Predictions of a model fitted to DFT for possibly hypothetical materials:

Within ML-r2SCAN, quasi-harmonic to first order, C2 Pt1 U1 (P4/nmm, #129) is found to have a r2SCAN-calculated average linear thermal expansivity at T = 300 K of 7.8 10⁻⁶/K.

A (112)-oriented surface of Ag1 Cu2 O4 Sb1 (I-42m, #121) was studied in ML-DFT (r2SCAN), where its DFT-r2SCAN adsorption energy of atomic hydrogen equals -0.79 eV.

HfO2 with a Ru3Ni metal gate was studied in ML-DFT (r2SCAN) (remark: a learned potential made the glass), where its W_sep (unrelaxed) equals 2.01 J/m2.

HfSiO4 with a crystalline CuMo metal gate was studied in ML-DFT (r2SCAN) (remark: a learned potential made the glass), where its W_sep (unrelaxed) equals 1.45 J/m2.

Within ML-r2SCAN+rVV10 with HSE06 band edges, a phosphorus-on-aluminum antisite defect (PAl) in Ag3 Al3 Ba6 P8 (R-3c, #167) (in the growth that favours it most) (remark: further charges may be stable) is found to have a formation energy (EF = Eg/2) of 1.37 eV.

O12 S3 Y2 (Pbcn, #60) was studied in ML-hybrid DFT (HSE06), where its high-frequency dielectric constant equals 2.28.

GeSiN2 (Pna21) was studied in ML-r2SCAN and HSE06, where its εs equals 9.7.

Within ML-HSE06 + SOC, the InGaAs (In content 50%)/Ga0.625Al0.375Sb0.25N0.75 heterojunction grown on AlAs0.25Sb0.75(001) (remark: this method failed a lab check) is found to have a valence band step from the second layer to the first layer of 0.25 eV.

SiO2/HfO2 (amorphous, oxide dipole layer with Ga/La = 50/50) was studied in ML-DFT (r2SCAN) (remark: a learned potential made the glass; this method failed a lab check; the HfO2 is largely crystalline), where its threshold voltage shift ΔVth equals -0.357 V.

Within ML-DFT (PBEsol), Pd1 Zr2 (Fm-3m, #225) is found to have a predicted VBM–CBM gap of 0.00 eV.

HfIr3 on Ge(110) was studied in ML-r2SCAN with HSE06 band edges (remark: this method failed a lab check), where its ΦBn equals 0.53 eV.

A (010)-oriented surface of Fe1 Nb4 Te4 (Pbam, #55) was studied in ML-r2SCAN+rVV10, where its γ_surf equals 0.17 J/m2.

Within ML-r2SCAN+rVV10 with HSE06 band edges, MoSSe monolayer (S side down) on an Al(100) electrode (remark: this method failed a lab check) is found to have a ΦBn of 0.39 eV.

Cr2 Ga4 Sc1 (I4/mmm, #139) was studied in ML-DFT (r2SCAN), where its predicted VBM–CBM gap equals 0.00 eV.

A (011)-oriented surface of Ni2 Ru1 S4 (Imma, #74) was studied in ML-r2SCAN+rVV10, where its electron work function equals 5.36 eV.

Within ML-DFT (r2SCAN), Al1 C3 Ca3 (P2_1/c, #14) is found to have a hole effective mass mp* of 1.42 mₑ.